Approximate values: calculated results with some random noise added.

Note on Mo migration by the interstitial mechanism in Ge (Fd-3m, diamond-cubic, charge +1, unpaired electrons: 1) (remark: The search reached its limit of time before it had tried every likely hop, so a lower path is likelier than usual; The program warned of excitonic_instability at the lowest form or on the highest hop, so an electronic state may not be the lowest; If the spin changes on the way, to 3 unpaired electrons, the barrier in r2SCAN could be as low as 0.68 eV; If the spin changes on the way, to 5 unpaired electrons, the barrier in r2SCAN in the smaller cell could be as low as 0.83 eV): E_mig for 3D diffusion with approximate DFT (r2SCAN) is about 1.19 eV.
The approximate r2SCAN (Ansatz, on VASP's structure, spin orbit: False) functional places the electron barrier height shift for the tin impurity occupying silicon site 1 in plane 4, surrounded by 4 Si, at an amorphous Zr0.50Si0.50 contact on silicon (sample 2) at -0.02 eV.
The short answer is that the approximate DFT (r2SCAN) band offset shift (In0.5Ga0.5P − GaAs) for interfacial Al occupying Ga or In lattice sites in the In0.5Ga0.5P/GaAs(001) heterostructure (0.78·10¹⁴ at./cm²) is about 0.0 eV.
Approximate DFT (r2SCAN) dopant energy at the interface relative to that in bulk In0.5Al0.5As for the S-on-As substitutional defect at the interface of In0.5Al0.5As on (001)-oriented In0.5Ga0.5As (0.72·10¹⁴ at./cm²): -0.12 eV.
What does approximate DFT (r2SCAN) give for the E_mig for 3D diffusion of Zn_i migration in gallium(III) arsenide (neutral charge state)? 1.41 eV.
If you need the transition level ε(3+/1+) measured from the VBM for Mg on Ga's site next to S on O's site in beta-Ga2O3 (C2/m), approximate DFT (r2SCAN) gives 0.58 eV.
The approximate HSE06 + SOC result for the conduction band step from In0.1875Al0.5Ga0.3125As to Al0.8125Ga0.1875P of the In0.1875Al0.5Ga0.3125As/AlGaP (81.25% Al) interface (substrate: GaAs(001)) is about -0.3 eV.
Question: For interfacial Sc occupying Al or Ga lattice sites in the AlN/GaN(0001) heterostructure (0.71·10¹⁴ at./cm²), what is the dopant energy at the interface relative to that in bulk GaN in approximate DFT (r2SCAN)? Answer: -0.23 eV.
